Machine-learning estimates, not calculations

ML-r2SCAN+rVV10 gives YMg(110) (Pm-3m)/diniobium carbide (201) (Pnma) an interfacial work of separation of 3.2 J/m².

ML-r2SCAN+rVV10 gives Pm-3m PrCd(111) on I4/mcm CuAl2(110) an interfacial work of separation of 2.3 J/m².

ML-r2SCAN+rVV10 predicts that niobium arsenide (001) (I41md)/germanium dioxide (10-10) (P3121) (remark: this method failed a lab check: work of separation) has an interfacial work of separation of 3.8 J/m².

ML-r2SCAN+rVV10 predicts that titanium aluminide (110) (P4/mmm)/trinickel phosphide (100) (I-4) has an interfacial work of separation of 3.8 J/m².